Properties predicted by machine learning for real and hypothetical materials

triclinic C4H8Cl2B8Be (P-1) by ML-r²SCAN+rVV10 → m_h* 7 m₀